Estimated by a model fitted to DFT

1. wurtzite gallium nitride, carbon–iodine defect pair (C_N–I_N): ML-estimated HSE binding energy E_b (Fermi energy at mid-gap, isolated defects minus complex) 1.06 eV
2. α-quartz silica, silicon–yttrium defect pair (Si_O–Y_Si): ML-HSE binding energy E_b (Si_O^2+ + Y_Si^- → (Si_O-Y_Si)^+, isolated defects minus complex) 5.06 eV